Neural-network predictions for materials that may not exist

When amorphous Hf59Al30Zr11 oxide is calculated with ML-r2SCAN+rVV10 (remark: a learned potential made the glass), the modulus of elasticity in tension is 153 GPa. We ran ML-r2SCAN+rVV10 on amorphous W-Se-La-S (32 at.% Se, 24 at.% La and 9 at.% S, balance W) (remark: a learned potential made the glass) and found that its modulus of elasticity in tension is 67 GPa. When amorphous Fe85Co12P3 is calculated with ML-DFT-r2SCAN (remark: a learned potential made the glass; the modulus is about 15% above a fully relaxed glass's), the modulus of elasticity in tension is 150 GPa. When amorphous aluminum strontium titanium zirconium oxide (Al0.8Sr0.07Ti0.07Zr0.06O1.53) is calculated with ML-r2SCAN+rVV10 (remark: a learned potential made the glass), the modulus of elasticity in tension is 139 GPa. We ran ML-DFT-r2SCAN on Fe-Co-La glass (18 at.% Co and 7 at.% La, balance Fe) (remark: a learned potential made the glass; the modulus is about 15% above a fully relaxed glass's) and found that its modulus of elasticity in tension is 116 GPa. We ran ML-r2SCAN+rVV10 on amorphous LaZrON (24.1 at.% La, 16.1 at.% Zr, 43.1 at.% O and 16.8 at.% N) (remark: a learned potential made the glass) and found that its modulus of elasticity in tension is 92 GPa. When amorphous Hf63Zr23Al14 oxide is calculated with ML-r2SCAN+rVV10 (remark: a learned potential made the glass), the modulus of elasticity in tension is 149 GPa. We ran ML-r2SCAN+rVV10 on amorphous Si89Ti8Al3 oxide (remark: a learned potential made the glass) and found that its modulus of elasticity in tension is 65 GPa. When amorphous Ta93Co7 oxide is calculated with ML-r2SCAN+rVV10 (remark: a learned potential made the glass), the modulus of elasticity in tension is 92 GPa. We ran ML-r2SCAN+rVV10 on amorphous tantalum zirconium lanthanum oxide (Zr/(Ta+Zr+La) = 0.35, La/(Ta+Zr+La) = 0.29) (remark: a learned potential made the glass) and found that its modulus of elasticity in tension is 102 GPa. When amorphous P79Si21 oxynitride with 42% N is calculated with ML-r2SCAN+rVV10 (remark: a learned potential made the glass), the modulus of elasticity in tension is 110 GPa. When amorphous Zr44Ti37Hf19 is calculated with ML-DFT-r2SCAN (remark: a learned potential made the glass; the modulus is about 15% above a fully relaxed glass's), the modulus of elasticity in tension is 71 GPa. When amorphous Hf86Sc14 oxide is calculated with ML-r2SCAN+rVV10 (remark: a learned potential made the glass), the modulus of elasticity in tension is 150 GPa. We ran ML-r2SCAN+rVV10 on amorphous aluminum niobium lanthanum oxide (Nb/(Al+Nb+La) = 0.4, La/(Al+Nb+La) = 0.06) (remark: a learned potential made the glass) and found that its modulus of elasticity in tension is 109 GPa. When Fe-B-Zr glass (27 at.% B and 12 at.% Zr, balance Fe) is calculated with ML-DFT-r2SCAN (remark: a learned potential made the glass; the modulus is about 15% above a fully relaxed glass's), the modulus of elasticity in tension is 170 GPa. When Zr-W-Si glass (19 at.% W and 13 at.% Si, balance Zr) is calculated with ML-DFT-r2SCAN (remark: a learned potential made the glass; the modulus is about 15% above a fully relaxed glass's), the modulus of elasticity in tension is 100 GPa.